ML estimates for materials that may not exist (not simulated directly)

amorphous 80TiO2·11.1In2O3·8.9PbO; ML-r²SCAN+rVV10 (remark: a learned potential made the glass); formation energy -3.0 eV/atom
Fe50Sc17Si19B14 glass; ML-DFT-r2SCAN (remark: a learned potential made the glass); formation energy -0.2 eV/atom
amorphous 61.8GeO2·15.8B2O3·17HfO2·5.5Y2O3; ML-r²SCAN+rVV10 (remark: a learned potential made the glass); formation energy -2.4 eV/atom
amorphous Ag14S86; ML-r²SCAN+rVV10 (remark: a learned potential made the glass); formation energy 0.1 eV/atom
amorphous Ge17Se59Al24; ML-r²SCAN+rVV10 (remark: a learned potential made the glass); formation energy -0.6 eV/atom
amorphous Hf69Al19Nb12 oxide; ML-r²SCAN+rVV10 (remark: a learned potential made the glass); formation energy -3.5 eV/atom
amorphous (Ta2O5)0.9(Al2O3)0.1; ML-r²SCAN+rVV10 (remark: a learned potential made the glass); formation energy -3.0 eV/atom
amorphous Ti82B15In3; ML-DFT-r2SCAN (remark: a learned potential made the glass); formation energy -0.1 eV/atom
amorphous Zn11C29O8H52 (2.329 g/cc); ML-r²SCAN+rVV10 (remark: a learned potential made the glass); formation energy -0.2 eV/atom
amorphous Fe56Si35Mo9; ML-DFT-r2SCAN (remark: a learned potential made the glass); formation energy -0.1 eV/atom
Co53Zr20B27 glass; ML-DFT-r2SCAN (remark: a learned potential made the glass); formation energy -0.2 eV/atom
amorphous 45.1In2O3·40.6SnO2·5.3Lu2O3·9WO3; ML-r²SCAN+rVV10 (remark: a learned potential made the glass); formation energy -1.9 eV/atom
Ni66Ta28W6 glass; ML-DFT-r2SCAN (remark: a learned potential made the glass); formation energy -0.1 eV/atom
amorphous Si0.54Al0.27B0.19O0.708N0.708; ML-r²SCAN+rVV10 (remark: a learned potential made the glass); formation energy -1.9 eV/atom
amorphous Si59Ir29Ti12 oxide; ML-r²SCAN+rVV10 (remark: a learned potential made the glass); formation energy -2.6 eV/atom
Fe48Co29Ta19Ga4 glass; ML-DFT-r2SCAN (remark: a learned potential made the glass); formation energy 0.1 eV/atom
amorphous Co58La28Y14 oxide; ML-r²SCAN+rVV10 (remark: a learned potential made the glass); formation energy -2.7 eV/atom
amorphous Zr41In26Ta20Y13 oxide; ML-r²SCAN+rVV10 (remark: a learned potential made the glass); formation energy -3.1 eV/atom
amorphous Zn50As26Bi24 oxide; ML-r²SCAN+rVV10 (remark: a learned potential made the glass); formation energy -1.5 eV/atom
amorphous Y0.61Al0.39O0.689N0.541; ML-r²SCAN+rVV10 (remark: a learned potential made the glass); formation energy -2.7 eV/atom
amorphous (SnO2)0.729(In2O3)0.105(ZnO)0.166; ML-r²SCAN+rVV10 (remark: a learned potential made the glass); formation energy -1.7 eV/atom
amorphous Ge16Te30Se54; ML-r²SCAN+rVV10 (remark: a learned potential made the glass); formation energy 0.0 eV/atom
amorphous Co58Fe22B20; ML-DFT-r2SCAN (remark: a learned potential made the glass); formation energy 0.0 eV/atom
amorphous Si35C59H6 (at.%, 2.332 g/cc); ML-r²SCAN+rVV10 (remark: a learned potential made the glass); formation energy 0.4 eV/atom